| Crystal | Method | Remark | Result |
|---|---|---|---|
| La₀.₅₆Y₀.₃₃Mg₀.₁₁O₁.₁₄N₀.₂ glass | ML-r²SCAN | a learned potential made the glass | estimated electronic band gap taking tail states into account 2.66 eV |
| monolayer arsenene on Ni(111) | ML-r2SCAN+rVV10 | - | unrelaxed work of separation W_sep 1.70 J m-2 |